These calculated values have been blurred a little, so none is exact.

When Mo migration by the vacancy mechanism in Cu (Fm-3m, fcc, on Cu's site, paired with a vacancy of Cu) is treated with approximate DFT (r2SCAN), the E_b(sol–vac) (attraction positive) is -0.07 eV.
The ΔE relative to the closest pair (lowest found, q = 0, d = 3.47 Å) for the oxygen–aluminum complex (O_N–Al_Si) in sinoite (N2OSi2), according to approximate DFT (r2SCAN), is 0.80 eV.
Question: For the silicon–nitrogen complex (Si_Sc–N_O) in cubic O3Sc2 (Ia-3), what is the (3+/2+) charge transition level above the VBM in approximate DFT (r2SCAN)? Answer: about 1.12 eV.
With the approximate hybrid DFT (HSE06) functional, the 3D migration energy barrier E_m for migration of the hydrogen interstitial in Ge (+1 charge state) works out to 0.5 eV.
The approximate r2SCAN (VASP, unrelaxed, k points: 4) electron SBH shift for a-Co0.50Si0.50/Si interface model 1 with As_Si in plane 4 (site 1, 4 Si in the first shell) is -0.50 eV.
Next is the interface of Al0.4375Ga0.5625As0.3125P0.6875 with aluminum phosphide, pseudomorphic on GaP(001), where approximate HSE06+SOC puts the barrier height for holes going from Al0.4375Ga0.5625As0.3125P0.6875 to AlP at 0.43 eV.
This section concerns the interface of In0.1875Al0.3125Ga0.5P with gallium phosphide, pseudomorphic on GaP(001), whose barrier height for electrons going from In0.1875Al0.3125Ga0.5P to GaP in approximate HSE06+SOC is 0.4 eV.
Entry for a-Ni0.50Si0.50/Si interface model 1 with B_Si in plane 4 (site 1, 4 Si in the first shell): approximate r2SCAN (VASP, relaxed) electron SBH shift = about 0.55 eV.
In the case of diffusion of the Mg_Y-V_Y complex in rhombohedral FOY (R-3m, rhombohedral, -4 charge state) (remark: 1 of the search's elastic bands or relaxations gave no result, which could hide a lower path; The guest and the vacancy have formal charges of one sign, so they may repel, and be kept together only by the definition), the upper bound on the 3D migration barrier from approximate DFT (r2SCAN) is 3.55 eV.
Estimated pairing energy (neutral pair from neutral constituents, positive means attraction) for the titanium–barium complex (Ti_Hf–Ba_Hf) in monoclinic HfO2 (P21/c) (remark: the host may rearrange around Ba_Hf–Ti_Hf(0); the host may rearrange around Ba_Hf(0)) (approximate hybrid DFT (HSE06)): about 0.58 eV.
Applied to C on S's site next to Se on S's site in 2H-MoS2 (P63/mmc), approximate hybrid DFT (HSE06) gives the pairing energy ((C_S-Se_S) (q = 0) from C_S (q = 0) + Se_S (q = 0), positive means attraction) as 0.1 eV.
The predicted E_seg relative to the bulk for the P_Si defect with 1 Ge and 3 Si in its coordination shell at site 1 in plane 3 of the Si0.5Ge0.5/a-Ti0.50(Si,Ge)0.50 junction (wide sample 10), using approximate r2SCAN (VASP, unrelaxed, k points: 3), is about -0.61 eV.
When the orthorhombic AlGaN2(100) [wurtzite (11-20)]/tetragonal AlGaAs2(112) [zincblende (110)] heterojunction is treated with approximate r2SCAN+rVV10 with HSE06 band edges, the barrier height for holes going from AlGaN2 to AlGaAs2 is about -1.24 eV.
If you need the (2-/3-) charge transition level below the CBM for the silicon–calcium complex (Si_Zr–Ca_Zr) in monoclinic O2Zr (remark: some electrons of Ca_Zr–Si_Zr(-3) may be the host's own), approximate hybrid DFT (HSE06) gives about 0.04 eV.
